Calculated results with some random noise added

formula	symmetry	system	functional	remark	result
4H-SiC	-	nearest-neighbor pair of substitutional Ge on the Si sublattice and F in place of one C atom	approximate HSE06	-	+1/0 level relative to the VBM 2.57 eV
rhombohedral LaAlO3	R-3c	nearest-neighbour configuration of the Mg_Al substitutional defect and substitutional Sr on the La site	approximate HSE06	the host may rearrange around Mg_Al–Sr_La(+2); the host may rearrange around Mg_Al–Sr_La(+1)	+2/+1 thermodynamic level (from VBM) 0.57 eV
zinc-blende InP	-	O atom occupying a P site paired with Se replacing a P atom	approximate HSE06	the host may rearrange around O_P–Se_P(0)	binding energy with pair and constituents neutral 0.46 eV
HfO2	P21/c	Au migration by the interstitial mechanism, monoclinic, charge +3	approximate r2SCAN	-	migration barrier (in all three dimensions) 4.06 eV
HfZrO4	Pc	Sr on the Hf sublattice paired with one N atom in place of a host O atom at nearest-neighbour distance, an ordered alloy	approximate HSE06	-	defect-pair binding energy for N_O(-1) + Sr_Hf(-2) → N_O–Sr_Hf(-3) -0.99 eV
anatase TiO2	-	-1 state of Cl interstitial	approximate r2SCAN	-	migration enthalpy (within the (0 0 1) plane) 0.75 eV
monoclinic ZrO2	-	complex of a Ge atom occupying a Zr site and Ta in place of one Zr atom	approximate HSE06	some electrons of Ge_Zr–Ta_Zr(-2) may be the host's own	reaction energy gain for Ge_Zr(-2) + Ta_Zr(0) → Ge_Zr–Ta_Zr(-2) 0.31 eV
GeO2	P42/mnm	interstitial Cr diffusion, rutile, charge +3, unpaired electrons: 3	approximate r2SCAN	-	hopping barrier for long-range diffusion (along [1 0 0]) 1.82 eV
cubic Y2O3	Ia-3	substitutional aluminum on the yttrium sublattice	approximate HSE06	-	charge transition level (0/-1) below the conduction band minimum 0.23 eV
InGaZnO4	P2/m	W at an In site beside substitutional Ga on the Zn sublattice, an ordered alloy	approximate HSE06	Ga_Zn–W_In(+4) may not be converged	transition level below conduction band (+4/+3) 1.03 eV
cubic BAs	F-43m	As vacancy paired with a H_i interstitial	approximate HSE06	v_As–H_i(-1) can rearrange into a lower defect; v_As–H_i can rearrange into a lower defect; v_As(0) can rearrange into a lower defect	complex binding energy, v_As(0) + H_i(-1) → v_As–H_i(-1) 3.73 eV
rutile SnO2	-	nearest-neighbour pair of a vacancy left by a missing Sn atom and F at a site normally held by O	approximate HSE06	F_O–v_Sn can rearrange into a lower defect; v_Sn(-4) may not be converged; v_Sn can rearrange into a lower defect	pair binding energy at total charge -3 2.95 eV
sapphire (Al2O3)	-	Mg-on-Al substitution next to the Y_Al substitutional defect	approximate HSE06	-	binding energy (positive if they attract) (Fermi level at the valence band's top) 0.12 eV
YOF	-	interstitial In atoms in the +3 charge state, rhombohedral	approximate HSE06	r2SCAN's barrier changed by +0.36 eV from the smaller supercell to the larger, so it may not be converged in the cell's size; In r2SCAN the search met a form with two or more host atoms on other elements' sites, 3.2 eV under the path's top; The lowest form's or the saddle's largest moves, in the smaller cell and then in HSE06, add up to over 0.8 Å, so HSE06's value is less sure	diffusion barrier (within the (0 0 1) plane) 2.91 eV
β-Ga2O3	-	S replacing an O atom paired with a Ga atom at an interstitial site	approximate HSE06	-	binding energy in the neutral charge state -0.16 eV
wurtzite GaN	-	N vacancy next to one Li atom in place of a host Ga atom	approximate HSE06	-	transition level above valence band (+1/-1) 1.54 eV
C	Fd-3m	O on C's site next to Sn on C's site	approximate HSE06	-	location of ε(-1/-2) above the valence band edge 4.08 eV
cubic Sc2O3	Ia-3	Sc vacancy as a nearest neighbour of a single Al atom replacing Sc	approximate HSE06	-	binding energy with pair and constituents neutral 0.55 eV
wurtzite AlN	-	Ti replacing an Al atom beside Sc substituting for Al	approximate HSE06	-	ε(0/-1) measured down from the conduction band edge 0.83 eV
bixbyite In2O3	-	C_O substitution paired with a H atom at an interstitial site	approximate HSE06	the host may rearrange around C_O–H_i(+3)	binding energy (positive if they attract) (C_O(+2) + H_i(+1) → C_O–H_i(+3)) -0.15 eV
hexagonal La2O3	-	nearest-neighbour pair of a vacant O site and H at an interstitial site	approximate HSE06	-	binding energy for v_O(-2) + H_i(-1) → v_O–H_i(-3) 0.43 eV
germanium	-	Al on Ge's site next to Ga on Ge's site	approximate HSE06	Al_Ge–Ga_Ge(-1) may not be converged	thermodynamic charge transition level (-1/-2) from the valence band 0.46 eV
silicon	-	As on Si's site next to N on Si's site	approximate HSE06	-	E_B (neutral) 1.27 eV
BN	F-43m	Si replacing a B atom beside a Be atom occupying a B site	approximate HSE06	-	binding energy in the neutral charge state 6.78 eV
zinc-blende GaAs	F-43m	Si on Ga's site next to a vacancy of Ga	approximate HSE06	v_Ga can rearrange into a lower defect	reaction energy gain for Si_Ga(+1) + v_Ga(-1) → Si_Ga–v_Ga(0) 0.5 eV
wurtzite ZnO	P63mc	V_O defect adjacent to one Sn atom in place of a host Zn atom	approximate HSE06	Sn_Zn–v_O(+4) may not be converged	defect-pair binding energy for Sn_Zn(+2) + v_O(+2) → Sn_Zn–v_O(+4) -2.21 eV
CuAu-type InGaAs2	-	complex of Te occupying one As site and Te substituting for As at nearest-neighbour separation, an ordered alloy	approximate HSE06	-	complex binding energy for total charge +2 -0.28 eV
Pt	Fm-3m	vacancy-mediated Co_Pt (V_Pt partner), fcc	approximate r2SCAN	In r2SCAN the guest polarises the host, so that the supercell has 24 Bohr magnetons at the lowest form, and 20 at the saddle; The program warned of saddle_point at the lowest form or on the highest hop, so an electronic state may not be the lowest	hopping barrier for long-range diffusion (in all three dimensions) 1.31 eV
zinc-blende GaSb	-	complex of a missing antimony atom and a hydrogen interstitial	approximate HSE06	v_Sb–H_i can rearrange into a lower defect; v_Sb(-1) can rearrange into a lower defect; v_Sb can rearrange into a lower defect	binding energy of the 0 complex 1.52 eV
sinoite (Si2N2O)	-	F on O's site next to P on Si's site	approximate HSE06	-	pair binding energy at total charge +2 -1.62 eV
LiTaO3	R3c	F(i) with charge +1, rhombohedral	approximate r2SCAN	The r2SCAN search in 80 sites also met a path whose top is at only about 2.2 eV; At the highest saddle the closed shell isn't the lowest electronic state	rate-limiting migration barrier (in all three dimensions) 2.74 eV
hafnon, HfSiO4	-	complex of silicon in place of one hafnium atom and a missing oxygen atom	approximate HSE06	-	thermodynamic charge transition level (+2/0) from the valence band 3.82 eV